Estimates, from a fitted model

Columns: ML-estimated enthalpy of formation ΔH_f [eV/atom]; ML-estimated thermal conductivity [W/(cm K)]; ML-estimated Debye temperature [kelvins]
Sr$_6$Mg$_{11}$F$_{34}$: -3.99, 0.0354, 449
MgCuB$_2$: -0.12, 0.56, 628
Ta$_2$Ge: -0.38, 0.136, 345
CuNi$_2$: -0.01, 1.21, 422
LuSe2: -1.62, 0.110, 221
tetragonal TlTe$_2$Cl$_5$ (I4/mcm, #140): -0.74, 0.0056, 141
Sm$_3$La$_2$Rh$_3$O$_{12}$: -2.78, 0.0213, 399
TiCr: -0.04, 0.332, 410
Li$_3$CrNO$_3$: -1.88, 0.0353, 545
CsH$_2$IS: -0.80, 0.0080, 109
NbAg: 0.13, 0.443, 291
Sr2SeS5: -1.30, 0.0140, 270
P0.402Rh0.268Se2: -0.22, 0.0178, 182
SiBi25O39: -1.35, 0.0106, 229
monoclinic Cd$_2$PHO$_5$ (P2$_1$/c, #14): -1.86, 0.0251, 330
LaO$_2$: -3.27, 0.060, 412
Cs3Zn7N3Cl8: -1.27, 0.0097, 201
La$_2$MgAgSb$_3$: -0.95, 0.0130, 239
LiRb2LaCl6: -2.46, 0.0076, 198
Tm$_3$Fe$_2$As$_5$: -0.96, 0.0209, 272
TlAs$_3$F$_{10}$: -2.17, 0.0072, 188
Gd2ZrO5: -3.81, 0.0296, 416
CuCNO: -0.30, 0.0216, 210
monoclinic SrH$_4$Br$_2$O$_2$ (C2/c, #15): -1.55, 0.0119, 239